Values estimated by a neural network for known or invented materials:

With ML-r²SCAN, we obtain for ScZr<sub>9</sub>Pd<sub>2</sub> (P4/mmm, tetragonal) an ε<sub>2</sub> at 2 eV excluding the intraband (Drude) term of 22.